Estimates, from a fitted model

Columns: ML-estimated energy of formation [eV atom⁻¹]; ML-estimated volume per atom V₀ [Å³]
Bi2P6PbS19 is -0.33 23.8
F₁₁H₇K₄ is -2.23 12.84
Bi₁₂.₁Sm₁.₉ReO₂₄.₅ [Fm3̄m] is -1.60 16.08
HMn₂O₅P is -2.20 11.15
O₁₀Ta₂Ti₂Zn is -3.01 11.16
Ho₃P₂Sb is -1.56 24.4
P₇Re₃ is -0.47 14.59
FFeS is -1.44 14.69
Cd₃Cl₉Sb is -1.19 26.1
Ag₆Al₂S₁₁Sb₂ is -0.47 22.6
Ba3GaCl9 is -2.52 28.6
BiS0.68Se0.32I is -0.39 30.7
Rb4FeF7 is -2.91 18.62
NiO2 is -0.77 9.76
AgCeF₄ is -3.36 14.86
In₄P [Imma] is -0.11 26.1
SmCoO2.732S0.25 is -2.60 12.32
Na(NH3)2NH2 is -0.27 9.27
InHg4As1.09Br4.91 is -0.57 30.4
Pd₃Se₁₄V₄ is -0.55 20.8
CaZn₄ is -0.24 18.57
Ta0.06Ti0.82Nb0.04Al1.08 is -0.41 16.28
FeGaSe₂ is -0.59 21.8
Pd₂Ti is -0.58 15.06